Surrogate-model predictions

* α-quartz SiO2 (P3_221), Cr in an interstitial position paired with Be in an interstitial position: ML-predicted HSE06 (remark: shallow levels aren't counted) (2+/+) thermodynamic transition level above the valence band edge 4.13 eV
* cubic diamond (C), Na in an interstitial position paired with Be in an interstitial position: ML-predicted HSE06 binding energy of the complex for E_F = E_v + E_g/2 (energy cost of separating the pair) -0.12 eV
* rutile TiO2 (P42/mnm), As on Ti's site next to In on Ti's site: ML-estimated HSE06 binding energy of the complex for (As_{Ti}-In_{Ti})²⁻ formed from As_{Ti}⁻ + In_{Ti}⁻ (energy cost of separating the pair) 0.03 eV
* GaN, Be in an interstitial position paired with Nb substituting for Ga: estimated HSE06 (remark: shallow levels aren't counted) (4+/3+) thermodynamic transition level above the valence band edge 1.22 eV
* zircon (ZrSiO4), Sc substituting for Si paired with N substituting for O: estimated HSE06 binding energy of the complex for (N_{O}-Sc_{Si})⁵⁺ formed from N_{O}⁵⁺ + Sc_{Si}⁰ (energy cost of separating the pair) 2.25 eV
* β-Si3N4, In substituting for Si paired with Ga substituting for Si: ML-estimated HSE06 binding energy of the complex for neutral pair from neutral constituents (energy cost of separating the pair) 0.35 eV
* InGaZnO4 (P2/m), Co in an interstitial position paired with Re substituting for In, compositionally ordered alloy: ML-estimated HSE06 (remark: shallow levels aren't counted) (3+/2+) thermodynamic transition level above the valence band edge 1.71 eV
* GaSb, F in an interstitial position paired with Na substituting for Ga: ML-HSE06 binding energy of the complex for (Na_{Ga}-F_{i})⁺ formed from Na_{Ga}⁰ + F_{i}⁺ (energy cost of separating the pair) 0.8 eV
* MgO, H in an interstitial position paired with C substituting for O: estimated HSE06 binding energy of the complex for (C_{O}-H_{i})⁷⁺ formed from C_{O}⁶⁺ + H_{i}⁺ (energy cost of separating the pair) -2.06 eV
* Si, vanadium in an interstitial position paired with Mn in an interstitial position: estimated HSE06 binding energy of the complex for (Mn_{i}-vanadium_{i})²⁺ formed from Mn_{i}⁺ + vanadium_{i}⁺ (energy cost of separating the pair) 0.64 eV
* monoclinic HfO2, Sr substituting for Hf paired with B substituting for Hf: surrogate HSE06 (remark: shallow levels aren't counted) (0/-) thermodynamic transition level above the valence band edge 0.85 eV
* 2H-MoS2 (P6_3/mmc), Li substituting for Mo paired with Cl substituting for S: estimated HSE06 (remark: shallow levels aren't counted) (0/-) thermodynamic transition level above the valence band edge 0.33 eV